Learned estimates of DFT results for possibly hypothetical materials.

Calculations on In(101) on Mo-ended Mo2B(001) (CuAl2 structure) with ML-r2SCAN+rVV10 (remark: this method failed a lab check) yield an adhesion work (no more than twice the surface energy of the metal) of 1.0 J m-2. With ML-r2SCAN+rVV10, we obtain for Tl(0001) on top of rutile-structured SnO2(110) (remark: this method failed a lab check) an adhesion work (no more than twice the surface energy of the metal) of 0.9 J m-2. With ML-r2SCAN+rVV10, we obtain for Al(001) on top of Ti-terminated 211 MAX-structured Ti2SC(0001) (remark: this method failed a lab check) an adhesion work (no more than twice the surface energy of the metal) of 2.4 J m-2. With ML-r2SCAN+rVV10, we obtain for Cu(001) on top of scheelite-structured LiYF4(112) (remark: this method failed a lab check) an adhesion work (no more than twice the surface energy of the metal) of 0.49 J m-2. Calculations on Ca(111) on top of TaN-terminated TaN(11−21) (ε-TaN type) with ML-r2SCAN+rVV10 (remark: this method failed a lab check) yield an adhesion work (no more than twice the surface energy of the metal) of 1.1 J m-2. Calculations on W(110) on top of Y-terminated aluminium diboride-structured YB2(0001) with ML-r2SCAN+rVV10 (remark: this method failed a lab check) yield an adhesion work (no more than twice the surface energy of the metal) of 3.4 J m-2. With ML-r2SCAN+rVV10, we obtain for Rh(111) on top of N-terminated TaN(10−12) (tungsten carbide type) (remark: this method failed a lab check) an adhesion work (no more than twice the surface energy of the metal) of 2.8 J m-2. With ML-r2SCAN+rVV10, we obtain for Ca(111) on top of MnP-structured NiGe(011) (remark: this method failed a lab check) an adhesion work (no more than twice the surface energy of the metal) of 1.1 J m-2. Calculations on Cr(110) on top of Si3N4(10−10) (α-silicon nitride type) with ML-r2SCAN+rVV10 (remark: this method failed a lab check) yield an adhesion work (no more than twice the surface energy of the metal) of 3.3 J m-2. Calculations on Tl(0001) on top of Sn-terminated 211 MAX-structured Zr2SnC(0001) with ML-r2SCAN+rVV10 (remark: this method failed a lab check) yield an adhesion work (no more than twice the surface energy of the metal) of 1.0 J m-2. Calculations on Al3Sc(111) on top of TiSi2(001) (C49 type) with ML-r2SCAN+rVV10 (remark: this method failed a lab check) yield an adhesion work (no more than twice the surface energy of the metal) of 2.5 J m-2. Calculations on Ni(111) on top of MnP-structured NiGe(111) with ML-r2SCAN+rVV10 (remark: this method failed a lab check) yield an adhesion work (no more than twice the surface energy of the metal) of 3.3 J m-2. Calculations on Ag(111) on top of C40-structured TaSi2(11−21) with ML-r2SCAN+rVV10 (remark: this method failed a lab check) yield an adhesion work (no more than twice the surface energy of the metal) of 2.2 J m-2. Calculations on Pt(001) on top of rock salt-structured NbC(001) with ML-r2SCAN+rVV10 (remark: this method failed a lab check) yield an adhesion work (no more than twice the surface energy of the metal) of 3.6 J m-2. Calculations on RuAl(110) on top of B-type pentoxide-structured Ta2O5(110) with ML-r2SCAN+rVV10 (remark: this method failed a lab check) yield an adhesion work (no more than twice the surface energy of the metal) of 1.3 J m-2. Calculations on CuPd(110) on HfSiO4(101) (zircon structure) with ML-r2SCAN+rVV10 (remark: this method failed a lab check) yield an adhesion work (no more than twice the surface energy of the metal) of 1.3 J m-2. Calculations on Ba(110) on LaPO4(010) (monazite structure) with ML-r2SCAN+rVV10 (remark: this method failed a lab check) yield an adhesion work (no more than twice the surface energy of the metal) of 0.6 J m-2. With ML-r2SCAN+rVV10, we obtain for Sb(0001) on top of rock salt-structured KBr(001) (remark: this method failed a lab check) an adhesion work (no more than twice the surface energy of the metal) of 0.21 J m-2. Calculations on Ti(0001) on top of rock salt-structured NbN(001) with ML-r2SCAN+rVV10 (remark: this method failed a lab check) yield an adhesion work (no more than twice the surface energy of the metal) of 3.7 J m-2. Calculations on Tl(0001) on top of rock salt-structured KCl(001) with ML-r2SCAN+rVV10 (remark: this method failed a lab check) yield an adhesion work (no more than twice the surface energy of the metal) of 0.25 J m-2. Calculations on Tl(0001) on top of MnP-structured PtSi(111) with ML-r2SCAN+rVV10 (remark: this method failed a lab check) yield an adhesion work (no more than twice the surface energy of the metal) of 0.9 J m-2. Calculations on Cd(0001) on top of rock salt-structured CaO(001) with ML-r2SCAN+rVV10 (remark: this method failed a lab check) yield an adhesion work (no more than twice the surface energy of the metal) of 0.6 J m-2. Calculations on K(110) on top of molybdenum disilicide-structured WSi2(001) with ML-r2SCAN+rVV10 (remark: this method failed a lab check) yield an adhesion work (no more than twice the surface energy of the metal) of 0.26 J m-2. Calculations on Bi(0001) on Si3N4(10−10) (α-silicon nitride structure) with ML-r2SCAN+rVV10 (remark: this method failed a lab check) yield an adhesion work (no more than twice the surface energy of the metal) of 0.6 J m-2. Calculations on CuZn(110) on top of orthorhombic perovskite-structured SrHfO3(001) with ML-r2SCAN+rVV10 (remark: this method failed a lab check) yield an adhesion work (no more than twice the surface energy of the metal) of 1.1 J m-2. With ML-r2SCAN+rVV10, we obtain for Hf(0001) on top of fluorite-structured CoSi2(110) (remark: this method failed a lab check) an adhesion work (no more than twice the surface energy of the metal) of 4.3 J m-2. With ML-r2SCAN+rVV10, we obtain for Rh(001) on top of cubic perovskite-structured SrMoO3(110) (remark: this method failed a lab check) an adhesion work (no more than twice the surface energy of the metal) of 2.6 J m-2. With ML-r2SCAN+rVV10, we obtain for CuZn(110) on ZrO2(101) (tetragonal zirconia structure) (remark: this method failed a lab check) an adhesion work (no more than twice the surface energy of the metal) of 0.8 J m-2. With ML-r2SCAN+rVV10, we obtain for Os(0001) on top of B-terminated aluminium diboride-structured HfB2(0001) (remark: this method failed a lab check) an adhesion work (no more than twice the surface energy of the metal) of 5 J m-2. With ML-r2SCAN+rVV10, we obtain for Au(001) on MgWO4(−111) (wolframite structure) (remark: this method failed a lab check) an adhesion work (no more than twice the surface energy of the metal) of 0.5 J m-2. With ML-r2SCAN+rVV10, we obtain for Fe(110) on top of wolframite-structured ZnWO4(010) (remark: this method failed a lab check) an adhesion work (no more than twice the surface energy of the metal) of 1.4 J m-2. With ML-r2SCAN+rVV10, we obtain for TiN(001) on top of ZrO2(101) (tetragonal zirconia type) (remark: this method failed a lab check) an adhesion work (no more than twice the surface energy of the metal) of 1.3 J m-2.